# Predictions of a model fitted to DFT for possibly hypothetical materials (not calculations)

Crystal	Symmetry	System	Functional	Remark	Result
CaY₄BiSe₄	I4/m, #87	-	ML-r2SCAN+rVV10	-	predicted band gap 0.00 eV
GaAs₀.₅Sb₀.₅/In₀.₃₇₅Al₀.₆₂₅As₀.₄₃₇₅P₀.₅₆₂₅ heterojunction on Cd₀.₅₆₂₅Mg₀.₄₃₇₅S(001)	-	-	ML-HSE06+SOC	this method failed a lab check	VBO (GaAs₀.₅Sb₀.₅ − In₀.₃₇₅Al₀.₆₂₅As₀.₄₃₇₅P₀.₅₆₂₅) 1.05 eV
CaMnSb₃(121) surface	Pbcm, #57	-	ML-DFT-r2SCAN	-	surface energy γ 0.53 J/m^2
La2ZrSn6Ge12Rh12	P2/m	-	ML-DFT-r2SCAN	-	predicted band gap 0.00 eV
Au(111) on TeO2(100) (paratellurite structure)	-	-	ML-r2SCAN+rVV10 with HSE06 band edges	-	n-SBH 2.22 eV
melt-quenched amorphous Si₀.₇₆P₀.₁₄Ti₀.₁O₂.₀₇	-	-	ML-DFT-r2SCAN	a learned potential made the glass	static relative permittivity εr 4.45
Nb₃B₂(100) [P4/mbm]/CuAlSe₂(110) [I4̄2d] interface	-	-	ML-r2SCAN+rVV10	this method failed a lab check	ideal work of separation 2.40 J/m^2
aluminium orthovanadate	I4₁/amd, #141	-	ML-HSE06 with spin-orbit coupling where it matters, over all directions	-	electron effective mass m* 2.09 mₑ
TaOBr₂Cl	C2/m, #12	F atom occupying an O lattice site	ML-DD-RSH-CAM	further charges may be stable	charge-state transition level (0/+1) referenced to the VBM 3.37 eV
Ge₂ON₂(110) [Cmc2₁]/MoTe₂(0001) [P6₃/mmc] heterointerface	-	-	ML-r2SCAN+rVV10 with HSE06 band edges	-	VBO (Ge₂ON₂ − MoTe₂) -1.89 eV
Th₃C₄Ge(110) surface	I4̄2m, #121	-	ML-r2SCAN+rVV10	-	surface energy γ 1.15 J/m^2
HoUSiTeSe	P42/nnm	(001) surface	ML-DFT-r2SCAN	-	surface energy γ 0.24 J/m^2